Output of a DFT surrogate for known or invented materials (not simulated directly):

Formula	Symmetry	Method	Result
Nb6Sb2AsTe3	C2/m	ML-r2SCAN+rVV10	imaginary part of the interband dielectric function at 1.25 eV 23.8
monoclinic Sc₂MgSn₃	C2/c	ML-r2SCAN	N(EF) 0.448 per eV per atom